Estimated by a model fitted to DFT

1. rhombohedral La4Ti3O12(0001) deposited on monoclinic SrGa4O7(100): ML-r2SCAN+rVV10 interfacial work of separation 2.22 J/m2
2. rhombohedral PtTe(0001) deposited on tetragonal AgGaSe2(101): ML-r2SCAN+rVV10 (remark: this method failed a lab check: work of separation) interfacial work of separation 0.4 J/m2
3. Fe(110) coating on Nb-terminated NbB2(0001): ML-r2SCAN+rVV10 (remark: this method has passed no lab check, and failed one on pairs that react) interfacial work of separation 5.16 J/m2
4. trigonal TiS2(0001) deposited on cubic TbN(100): ML-r2SCAN+rVV10 interfacial work of separation 0.99 J/m2
5. cubic TiRu(100) deposited on orthorhombic ZrSi2(010): ML-r2SCAN+rVV10 interfacial work of separation 5.06 J/m2
6. P-3m1 BaMg2P2(0001) on P2/c YTaO4(001): ML-r2SCAN+rVV10 interfacial work of separation 0.94 J/m2
7. cubic Lu2Sn2O7(110) deposited on orthorhombic Sr3SiO(100): ML-r2SCAN+rVV10 interfacial work of separation 1.8 J/m2
8. Pm-3m NdCd(110) on R-3m SrSn2As2(0001): ML-r2SCAN+rVV10 interfacial work of separation 1.13 J/m2
9. hexagonal VP(10-10) deposited on hexagonal Zn(10-10): ML-r2SCAN+rVV10 interfacial work of separation 1.69 J/m2
10. trigonal SiO2(01-11) deposited on cubic RbCl(100): ML-r2SCAN+rVV10 interfacial work of separation 0.36 J/m2
11. Ni(001) on Ti2N(111) (anti-rutile structure): ML-r2SCAN+rVV10 (remark: this method has passed no lab check, and failed one on pairs that react) interfacial work of separation 3.95 J/m2
12. P6222 NbGe2(0001) on R-3m Al4C3(0001): ML-r2SCAN+rVV10 (remark: this method failed a lab check: work of separation) interfacial work of separation 1.29 J/m2